ML estimates for real and hypothetical materials

At the ML-r²SCAN level, the (121) surface of Ba3Al4Sn4 (Immm) shows a mean of the two principal surface stresses (tension positive) of 0.9 N/m.